Estimates, from a fitted model

For each compound: ML-estimated band gap [electron-volts]; ML-estimated Debye temperature [K]
Hf1.25Zr0.75P2O9 | 6.0, 498
NPb2Br | 1.4, 145
In0.91Mn0.09N | 1.3, 379
Ga2Ag2GeSe6 | 2.0, 202
Mg3Ti2H6O10 | 4.0, 620
Mn2Cr0.94I0.06HO5 (Pnma) | 1.6, 510
Se0.9S0.1 | 2.0, 153
Zr0.75H0.25N | 2.2, 574
Cu0.892Ga5.503Te0.7605S6.8445 | 2.4, 295
TmAgSe2 | 1.8, 199
BeIn2GeSb0.4As3.6 | 0.9, 300
Ba2As1.5Bi0.5Se5 | 1.2, 190
KB3P1.9Se0.1S10 (No. 88) | 3.3, 242
DyNaGeS4 | 3.0, 248
Zn0.96Mo0.04O | 3.3, 420
La6Na3Mn2Nb7O30 | 2.7, 434
Tb6Mg(SnSe7)2 | 1.6, 226
CdSiN2 | 3.2, 556
Mn0.33Zn0.67SiN2 (No. 33) | 3.9, 683
SrTm2Ag2GeS7 | 2.4, 257
Y(InS2)3 | 1.3, 276
Ba2SmTa0.95Nb0.05O6 | 4.2, 381
KNdGa4Se8 (No. 70) | 2.4, 205
NaBe0.06Zn0.94As | 1.3, 270